Estimated by a model fitted to DFT

According to ML-HSE06, a Fe_i interstitial beside a F interstitial in monoclinic ZrO2 has an energy released by the reaction F_i(-1) + Fe_i(+2) → F_i–Fe_i(+1) of 0.8 eV. At the ML-estimated HSE06 level, a Cu atom at an interstitial site beside a Mn_Si substitution in ZrSiO4 (space group I41/amd) shows a reaction energy gain for Mn_Si(-2) + Cu_i(+1) → Mn_Si–Cu_i(-1) of 1.49 eV. According to estimated HSE06, a nearest-neighbor pair of scandium on the silicon site and substitutional iron on the silicon sublattice in β-Si3N4 has a stabilization energy of the pair in Fe_Si(-1) + Sc_Si(-1) → Fe_Si–Sc_Si(-2) of -0.5 eV. At the ML-estimated HSE06 level, Lu on the Hf site next to a V_Hf vacancy in monoclinic HfO2 shows a fixed-charge binding energy (q = -3) of -0.02 eV. At the ML-predicted HSE06 level, the B_Si-Se_Si pair in 3C-SiC shows an energy lowering upon pairing, B_Si(-1) + Se_Si(+2) → B_Si–Se_Si(+1) of 1.06 eV. At the ML-predicted HSE06 level, the 1NN complex of the F-on-As substitution with one Cl atom in an interstitial position in zinc-blende GaAs shows an equilibrium binding energy at mid-gap of 2.2 eV. At the estimated HSE06 level, Te substituting for O paired with an extra Na atom between lattice sites at nearest-neighbour distance in α-quartz SiO2 shows a neutral binding energy of 1.36 eV. At the ML-predicted HSE06 level, the Cl_S-Li_W complex in bulk 2H-WS2 shows a defect-pair binding energy for Cl_S(+1) + Li_W(-1) → Cl_S–Li_W(0) of 1.74 eV. According to ML-predicted HSE06, the nearest-neighbour pair of interstitial Fe and a single F interstitial in bixbyite Y2O3 has a charge-neutral pair binding energy of 3.09 eV. According to estimated HSE06, W on Hf's site next to interstitial Cu in HfZrO4 (space group Pc) (an ordered alloy) has a binding energy evaluated at mid-gap of 0.17 eV. At the surrogate HSE06 level, substitutional Fe on the In site directly beside the O_i defect in c-In2O3 shows a binding energy of the complex formed via Fe_In(0) + O_i(+2) → Fe_In–O_i(+2) of 0.37 eV. According to estimated HSE06, Be substituting for In as a nearest neighbour of Ga occupying one P site in zinc-blende InP (space group F-43m) has a binding energy in the neutral charge state of 1.43 eV.